| Compound | Space group | Case | Method | Remark | Result |
|---|---|---|---|---|---|
| amorphous Al oxynitride with 12% N | - | - | ML-r2SCAN with HSE06's shift | a learned potential made the glass; this method failed a lab check | predicted E$_{Tauc}$ 5.01 eV |
| amorphous As65Sb11Te18Se6 | - | - | ML-r2SCAN+rVV10 | a learned potential made the glass | density 5.23 g cm⁻³ |
| interface of GaAs with In$_{0.3125}$Al$_{0.1875}$Ga$_{0.5}$As grown on GaAs(110) | - | - | ML-HSE06 with spin–orbit coupling | this method failed a lab check | conduction band offset E$_c$(second layer) − E$_c$(first layer) -0.01 eV |
| interface between a-ScSmO$_3$ and GaN | - | - | ML-r2SCAN with hybrid band edges | a learned potential made the glass; this method failed a lab check; 4f levels left out | electron injection barrier 1.50 eV |
| (110) Hg1 K3 Sb1 surface | P2$_1$/m, monoclinic | - | ML-r2SCAN+rVV10 | - | specific surface energy 0.30 J m⁻² |
| Mn | P6$_3$/mmc, hexagonal | isolated Se impurity | ML-r²SCAN | - | solution energy relative to the elemental solute 0.01 eV |
| LaPt5 on Si(111) | - | - | ML-r²SCAN | - | γ$_{int}$ -0.90 J m⁻² |
| Al2 Cu1 Li5 | Fm$\bar{3}$m, cubic | - | ML-r²SCAN | - | predicted band gap E$_g$ 0.00 eV |
| Cu2Sb on Cd2SeTe(110) | - | - | ML-r²SCAN | - | γ$_{int}$ 0.52 J m⁻² |
| N1 Sn1 Zr2 | P6$_3$/mmc, hexagonal | - | ML-r²SCAN | - | ħω_p 5.43 eV |
| SbI$_3$(0001) with a FePd(100) overlayer | - | - | ML-r2SCAN+rVV10 | this method failed a lab check | ideal work of separation (W$_{sep}$) 1.19 J m⁻² |
| Ce1 F1 O4 Sb1 | Pnma, orthorhombic | - | ML-r2SCAN+rVV10 | - | shear modulus 59 GPa |